Neural-network predictions for known or invented materials (not first-principles results):

Nb5P [Cmmm] | ML-r2SCAN | A^U: 0.89
Zr2Ho2O7 [P-4m2, No. 115] | ML-r2SCAN | vib. free energy (1000 K): -249 meV/atom